A fitted model's guesses for real and hypothetical materials (not calculations).

## YCoSn₃ (I4mm, tetragonal), Sn–Co antisite pair, charge: 0
ML-r²SCAN results
antisite pair formation energy (nearby sites): 2.25 eV

## amorphous Al₀.₄₆Sc₀.₃₄Si₀.₁Mg₀.₁O₁.₅
ML-r²SCAN results
remark: a learned potential made the glass
estimated band gap (tail states included): 4.18 eV

## KScO2 (R-3m)
ML-r2SCAN+U and HSE06 results
static dielectric constant: 14.6

## amorphous Se16Te84
ML-r2SCAN+D3 results
remark: a learned potential made the glass
estimated gap without tail states: 0.85 eV